crystal	symmetry	system	functional	remark	result
a-SiO2/GaO_x/a-HfO2	-	-	ML-DFT (r2SCAN)	a learned potential made the glass; this method failed a lab check; the HfO2 is largely crystalline	threshold-voltage change (ΔVTH) 0.134 V
Ni2CdO3	P-3m1	-	ML-hybrid DFT (HSE06)	-	estimated bandgap energy 2.58 eV
copper tantalum sulfide	P-43m	Mo_Ta defect, at the chemical potential limit most favorable to the defect	ML-r²SCAN with HSE06 band edges	further charges may be stable	midgap formation energy 0.46 eV
Cs2WF6	P-3m1	-	ML-r²SCAN+U+rVV10	-	effective mass of holes 25.0 m_e
PtCu2Zn	P4/mmm	-	ML-DFT (r2SCAN)	-	plasma frequency 6.20 eV
BaYAgS3	Cmcm	-	ML-DFT (r2SCAN)	-	estimated bandgap energy 2.00 eV
Cs3Na3O7RuV	P2	(010) facet	ML-r²SCAN+rVV10	-	surface energy γ 0.39 J/m^2
zinc	R-3m	dilute Si dopant	ML-r²SCAN+rVV10	-	heat of solution ΔH_sol from the pure element 0.84 eV
LiS2Tb	R-3m	(01-18) facet, from the bulk band edges	ML-r²SCAN+rVV10	4f levels left out	ionization potential (IP) 5.56 eV
amorphous In37Zn26Sb22Si15 oxide	-	-	ML-r²SCAN+rVV10	a learned potential made the glass	energy of formation ΔEf -1.91 eV atom⁻¹
HfZr2O6	C2/m	-	ML-DD-r²SCANH with spin-orbit coupling	-	estimated bandgap energy 6.47 eV
Mo2NiRu	P4/mmm	-	ML-DFT (r2SCAN)	-	K0 283 GPa
BaMg	Cmcm	(001) facet	ML-DFT (r2SCAN)	-	adsorption energy of NH3 calculated with the r²SCAN functional -0.76 eV
amorphous GeCaON (27.1 at.% Ge, 12.2 at.% Ca, 49.8 at.% O and 10.9 at.% N)	-	-	ML-r²SCAN with HSE06's shift	a learned potential made the glass; this method failed a lab check	estimated optical band gap Eg from the Tauc plot 3.97 eV
amorphous hafnium titanium tantalum oxide (Ti/(Hf+Ti+Ta) = 0.33, Ta/(Hf+Ti+Ta) = 0.07)	-	-	ML-r²SCAN+rVV10	a learned potential made the glass	ρ 7.69 g/cm3
LiSnF5	Pmmn	-	ML-r²SCAN+U	-	effective mass of holes 7.0 m_e